According to ML-GGA-PBEsol, cubic Bi3 H4 Sb1 Ti12 (space group Pm-3m, #221) has a B0 of 132 GPa.
According to ML-r²SCAN, triclinic Fe4 Mn6 Se3 Te2 (space group P1, #1) has a B0 of 44 GPa.